Predictions of a model fitted to DFT for known or invented materials (not calculations)

As$_{2}$Cu$_{6}$F$_{3}$Ga$_{6}$N$_{4}$Na$_{3}$ (#156) / ML-DFT (PBEsol) / bulk resistivity at room temperature 20.3 μΩ cm
Zr6P (R-3) / ML-r2SCAN meta-GGA / bulk resistivity at room temperature 132 μΩ cm